# Output of a DFT surrogate for possibly hypothetical materials (not calculations)

[ML-r²SCAN+rVV10] Cl2 K3 O2 Tl1 [Immm], (105) surface: γ_surf = 0.37 J/m²
[ML-r²SCAN+U] Cs2 F6 Li1 Mn1 [C2/m], (20-1) surface: γ_surf = 0.26 J/m²
[ML-r²SCAN] B3 Ge2 Nb5 Ta2 [P-6m2], (10-10) surface: γ_surf = 2.63 J/m²
[ML-r²SCAN+rVV10] P1 Pd1 S3 [C2/m], (11-2) surface: γ_surf = 0.29 J/m²
[ML-r²SCAN+rVV10] Mg5 O1 Se4 [R-3m], (10-17) surface: γ_surf = 0.68 J/m²
[ML-r²SCAN+rVV10] Cs1 K1 Se5 Sn1 Ti1 [C2/m], (11-2) surface: γ_surf = 0.30 J/m²
[ML-r²SCAN] Al2 Cu3 Sc1 [P4/mmm], (001) surface: γ_surf = 1.73 J/m²
[ML-r²SCAN+rVV10] Mg2P7Br [P-31m], (11-20) surface: γ_surf = 0.65 J/m²
[ML-r²SCAN] Ge3 In2 Mg3 [C2/m], (100) surface: γ_surf = 0.50 J/m²
[ML-r²SCAN+rVV10] Ru1 W5 [P-3m1], (01-12) surface: γ_surf = 3.59 J/m²
[ML-r²SCAN] LaGe64 [P-43m], (110) surface: γ_surf = 0.99 J/m²
[ML-r²SCAN] AgGa2 [I4/mcm], (100) surface: γ_surf = 0.62 J/m²
[ML-r²SCAN] Al16 In7 La1 N24 [Pm], (30-1) surface: γ_surf = 1.78 J/m²
[ML-PBEsol] B2 Cr1 Hf2 [P4/mbm], (210) surface: γ_surf = 3.09 J/m²
[ML-r²SCAN] Au1 Mo2 Si3 [P3_112], (2-1-12) surface: γ_surf = 1.87 J/m²
[ML-r²SCAN+rVV10] Fe3 Sn1 [Pm-3n], (210) surface: γ_surf = 1.74 J/m²